These calculated values have been blurred a little, so none is exact.

What does approximate r2SCAN (Ansatz, unrelaxed, spin orbit: False) give for the ΔE_seg (bulk reference) of In for Ge in plane 3 (site 4, with 1 Ti, 1 Ge and 3 Si as neighbours) at a contact of amorphous Ti0.33(Si,Ge)0.67 on Si0.5Ge0.5, sample 4? -0.74 eV.
If approximate r2SCAN+rVV10 with HSE06 band edges is used for WSTe on phosphorene (remark: this method failed a lab check: barrier for holes), the resulting valence band step from WSTe to phosphorene is -1.05 eV.
For S on O's site next to Y on Hf's site in monoclinic HfO2 (P21/c) (remark: a level of S_O–Y_Hf may be missing), the approximate r2SCAN charge-state transition level (-1/+1) referenced to the VBM is 1.4 eV.
If you need the barrier height Φ_Bn for a W(110) contact to monolayer BiOI (remark: this method failed a lab check: a barrier's change between two contacts, against spectra), approximate r2SCAN+rVV10 with HSE06 band edges gives -0.9 eV.
The short answer is that the approximate HSE06 association energy for neutral defects (energy released on pairing) for a N_O-F_O pair in zircon-type HfSiO₄ is 4.5 eV.
With the approximate PBE0 functional, the charge-state transition level (-1/0) referenced to the VBM for a V_N-O_N pair in 2H-AlN works out to about 5.5 eV.
For the charge-state transition level (-3/-1) referenced to the VBM of a Sn_Si-B_Si pair in alpha-quartz SiO₂ (P3₂21) (remark: the host may rearrange around B_Si–Sn_Si(-3); B_Si–Sn_Si(-3) may not be converged), approximate r2SCAN yields 6.0 eV.
In approximate r2SCAN, the charge-state transition level (+2/+3) referenced to the VBM associated with a V_O-C_O pair in ferroelectric orthorhombic HfO₂ is 2.14 eV.
Our approximate r2SCAN with HSE06 band edges estimate of the barrier height Φ_Bn for a Li/ZnO(10-10) Schottky junction (remark: this method failed its lab check) is -0.61 eV.
Based on approximate HSE06, the charge-state transition level (-1/0) under the CBM for a N_Si-Al_Si pair in diamond cubic Si is estimated at 0.09 eV.
With approximate r2SCAN, the energy barrier for migration within the (0 0 1) plane for aluminum hopping between interstitial positions in lanthanum oxide (La₂O₃) (P-3m1, hexagonal, q=+3) (remark: The lowest form distorts the whole of the smaller supercell, so paths through it had only the larger one's lighter search; The lowest form's or the saddle's largest moves, in the smaller cell and then in HSE06, add up to over 0.8 Å, so HSE06's value is less sure) is about 1.37 eV.
Here the per-defect segregation energy for a Σ5(310) molybdenum grain boundary with co-segregated nitrogen at interstitial position 1, oxygen at interstitial position 2 and carbon at the tight substitutional position is given by approximate r2SCAN (Ansatz, on a learned potential's structure, mesh ang: 32) as -2.4 eV.
According to approximate HSE06 + SOC, the electron Schottky barrier shift Δφ_Bn for the in-film S-on-Si substitution with 6 Ti and 2 Si neighbours at the a-Ti₀.₅₀Si₀.₅₀-on-Si contact (site 15, wide sample 8) equals -0.11 eV.
